Estimated by a model fitted to DFT

estimated r2SCAN+rVV10 predicts that Fm-3m NaCl(100) on Pnma NdRhO3(001) has a W_sep of 0.57 J/m^2.

estimated r2SCAN+rVV10 predicts that V3Si (100) (Pm-3n) grown on AgInTe2 (001) (I-42d) (remark: this method failed a lab check: work of separation) has a W_sep of 2.44 J/m^2.

estimated r2SCAN+rVV10 predicts that RbSmSe2 (0001) (R-3m) grown on Ge2Sb2Te5 (0001) (P-3m1) has a W_sep of 0.32 J/m^2.

estimated r2SCAN+rVV10 gives LaZn (111) (Pm-3m) grown on Pd (100) (Fm-3m) a W_sep of 3.9 J/m^2.

estimated r2SCAN+rVV10 predicts that the Ag (001)/ZrN (110) interface (remark: this method has passed no lab check, and failed one on pairs that react) has a W_sep of 2.11 J/m^2.

estimated r2SCAN+rVV10 predicts that Ga (111) (Cmce) grown on Ta2AlC (0001) (P63/mmc) has a W_sep of 3.99 J/m^2.

estimated r2SCAN+rVV10 gives Sn (100) (I41/amd) grown on SiSe2 (100) (Ibam) (remark: this method failed a lab check: work of separation) a W_sep of 0.21 J/m^2.

estimated r2SCAN+rVV10 gives HgIn (01-12) (R-3m) grown on PbTi3O7 (001) (P21/m) (remark: this method failed a lab check: work of separation) a W_sep of 0.69 J/m^2.

estimated r2SCAN+rVV10 predicts that LuMg (111) (Pm-3m) grown on Nb (100) (Im-3m) has a W_sep of 2.89 J/m^2.

estimated r2SCAN+rVV10 gives RuAl (100) (Pm-3m) grown on Ru5Si3 (010) (Pbam) a W_sep of 5.17 J/m^2.

estimated r2SCAN+rVV10 gives HfSiS (001) (P4/nmm) grown on LaPt2 (100) (Fd-3m) a W_sep of 1.39 J/m^2.

estimated r2SCAN+rVV10 predicts that Fm-3m Yb(110) on Fd-3m Si(110) (remark: this method failed a lab check: work of separation) has a W_sep of 3 J/m^2.

estimated r2SCAN+rVV10 gives YGa2 (0001) (P6/mmm) grown on Zr3O (0001) (R-3c) a W_sep of 3.2 J/m^2.

estimated r2SCAN+rVV10 gives Zr3AlN (001) (Cmcm) grown on Ag2BaGeS4 (110) (I-42m) (remark: this method failed a lab check: work of separation) a W_sep of 2.21 J/m^2.

estimated r2SCAN+rVV10 predicts that Er (10-10) (P63/mmc) grown on LiGa (111) (Fd-3m) has a W_sep of 1.8 J/m^2.

estimated r2SCAN+rVV10 predicts that P42/n Zr3Si(100) on Fm-3m Ca(100) has a W_sep of 1.81 J/m^2.

estimated r2SCAN+rVV10 predicts that Cd(0001) on BaWO4(101) (scheelite structure) (remark: this method failed a lab check: a work of adhesion's change between two substrates) has a W_sep of 0.45 J/m^2.

estimated r2SCAN+rVV10 predicts that TmAu (111) (Pm-3m) grown on V2GaC (0001) (P63/mmc) has a W_sep of 3.14 J/m^2.

estimated r2SCAN+rVV10 predicts that Pm-3m ThRh3(100) on I-42d CdGeAs2(100) (remark: this method failed a lab check: work of separation) has a W_sep of 3.39 J/m^2.

estimated r2SCAN+rVV10 predicts that CuAu (101) (P4/mmm) grown on Ni (111) (Fm-3m) has a W_sep of 3.32 J/m^2.

estimated r2SCAN+rVV10 gives Pd16S7 (110) (I-43m) grown on KCl (110) (Fm-3m) (remark: this method failed a lab check: work of separation) a W_sep of 0.73 J/m^2.

estimated r2SCAN+rVV10 predicts that TiAl (001) (P4/mmm) grown on Sr2Sn (001) (Pnma) (remark: this method failed a lab check: work of separation) has a W_sep of 1.74 J/m^2.

estimated r2SCAN+rVV10 predicts that Nb5Si3 (110) (I4/mcm) grown on Ta5Si3 (110) (I4/mcm) has a W_sep of 6.02 J/m^2.

estimated r2SCAN+rVV10 predicts that Nb3Sn (100) (Pm-3n) grown on MnAl (001) (P4/mmm) has a W_sep of 3.84 J/m^2.